These calculated values have been blurred a little, so none is exact

Within approximate HSE06, a nearest-neighbor pair of sulfur on the oxygen site and aluminum at a hafnium site in monoclinic HfO2 (space group P21/c) (remark: the host may rearrange around Al_Hf–S_O(+5); Al_Hf–S_O(+5) may not be converged; a level of Al_Hf–S_O may be missing) is found to have a +5/+3 charge-state transition energy above the VBM of 0.62 eV.
W on the Hf site paired with Y in place of one Zr atom in HfZrO4 (space group Pc) (an ordered alloy) was studied in approximate HSE06 (remark: some electrons of W_Hf–Y_Zr(-4) may be the host's own), where its transition level above valence band (-3/-4) equals 4.95 eV.
The Cl_O-V_O pair in baddeleyite (ZrO2) was studied in approximate HSE06, where its transition level above valence band (+2/+1) equals 3.92 eV.
Within approximate HSE06, F substituting for O next to Li in place of one Be atom in wurtzite BeO (space group P63mc) is found to have a thermodynamic +1/0 level above the valence band of 0.05 eV.
The Li_Al-Mg_Al complex in wurtzite AlN was studied in approximate HSE06, where its E(0/-1) − E_VBM equals 1.16 eV.
Within approximate HSE06, B on C's site in 4H-SiC is found to have a thermodynamic +1/0 level above the valence band of -0.36 eV.
Tin in place of one silicon atom next to tin replacing a silicon atom in α-quartz SiO2 (space group P3221) was studied in approximate HSE06, where its 0/-1 thermodynamic level (from VBM) equals 5.48 eV.
Within approximate HSE06, a vacancy of In next to interstitial H in crystalline InGaZnO4, with Ga and Zn ordered in rows is found to have a -1/-2 charge-state transition energy above the VBM of 1.25 eV.
The nearest-neighbour pair of one P atom in place of a host Si atom and a vacant Si site in hafnon (HfSiO4) was studied in approximate HSE06 (remark: P_Si–v_Si(+1) can rearrange into a lower defect; P_Si–v_Si can rearrange into a lower defect), where its +1/0 level, VBM-referenced equals 1.86 eV.